Values estimated by a neural network for materials that may not exist (not calculations).

We ran ML-r2SCAN+rVV10 on BaAs [P3₁21] (300 K) and found that its isotopically pure κ_ph is 1.61 W/m·K.
When W₄HfTe₈ [F4̄3m] (temperature: 300) is calculated with ML-r2SCAN+rVV10, the direction-averaged phonon thermal conductivity of the isotopically pure crystal at 300 K from the Boltzmann transport equation with r2SCAN is 6.0 W/m·K.